Surrogate-model predictions for possibly hypothetical materials (not simulated directly)

Formula  Functional  Interfacial energy [J/m2]
NbPt₂/α-Ga₂O₃(0001) interface  ML-DFT-r2SCAN  1.49